Machine-learning estimates for materials that may not exist (not calculations)

Within ML-r²SCAN, monoclinic SrPdMg2 (space group Pm) is found to have an ε2^inter(5 eV) of 2.36. rhombohedral Hf2ZnAs (space group R-3m) was studied in ML-r²SCAN, where its ε2^inter(5 eV) equals 9.2. Within ML-r²SCAN, monoclinic Hf3ZrFe4CuAg3 (space group C2/m) is found to have an ε2^inter(5 eV) of 8.28. ScCd3 (space group P63/mmc) was studied in ML-r²SCAN, where its ε2^inter(5 eV) equals 7.09. NdAlSi3 (space group I4mm) was studied in ML-r²SCAN, where its ε2^inter(5 eV) equals 9.0. Within ML-r²SCAN, tetragonal Ca9Al4 (space group I4/m) is found to have an ε2^inter(5 eV) of 3.62. Within ML-r²SCAN, orthorhombic BaPt2Ge (space group Pmmn) is found to have an ε2^inter(5 eV) of 6.04. hexagonal Mg4RuIrSn2 (space group P-6m2) was studied in ML-r²SCAN, where its ε2^inter(5 eV) equals 8.6. monoclinic La6BiP2O3 (space group C2/m) was studied in ML-r2SCAN+rVV10, where its ε2^inter(5 eV) equals 6.47. Within ML-r²SCAN, monoclinic Ba6Si2OS (space group C2/m) is found to have an ε2^inter(5 eV) of 4.22. Within ML-r2SCAN+rVV10, Ta6Nb3Cu3S19 (space group P63mc) is found to have an ε2^inter(5 eV) of 8.18. orthorhombic SrLa5 (space group Imma) was studied in ML-r²SCAN, where its ε2^inter(5 eV) equals 2.62. LaCeRu2Ag (space group P4/nmm) was studied in ML-r²SCAN, where its ε2^inter(5 eV) equals 7.64. Within ML-r²SCAN, trigonal Na3ZnCd (space group P321) is found to have an ε2^inter(5 eV) of 1.33. Within ML-r²SCAN, tetragonal RuIn2CuN (space group P4/mmm) is found to have an ε2^inter(5 eV) of 9.1. Within ML-r²SCAN, orthorhombic Sc6RuNi5 (space group Cmmm) is found to have an ε2^inter(5 eV) of 10.7.